Properties predicted by machine learning (not first-principles results).

ML-r2SCAN meta-GGA run on Cs2KZnF6 [Fm-3m] finished: predicted electronic band gap = 0.0 eV
ML-r2SCAN meta-GGA run on Y3Co2Ni [P4/mmm] finished: predicted electronic band gap = 0.0 eV
ML-r2SCAN meta-GGA run on TlSb2O6 [P4_2/mnm] finished: predicted electronic band gap = 0.0 eV
ML-r2SCAN meta-GGA run on Cs5AcHg3F21 [Immm] finished: predicted electronic band gap = 0.0 eV
ML-r2SCAN meta-GGA run on VTiSb4 [Pmmm] finished: predicted electronic band gap = 0.0 eV
ML-GGA-PBEsol run on Ta7VGa2Ge8As3 [P-62m] finished: predicted electronic band gap = 0.0 eV
ML-r2SCAN meta-GGA run on Ni3NbAl2 [P-3m1] finished: predicted electronic band gap = 0.0 eV
ML-r²SCAN+rVV10 run on MgGa2H2F6 [P-3m1] finished: predicted electronic band gap = 6.0 eV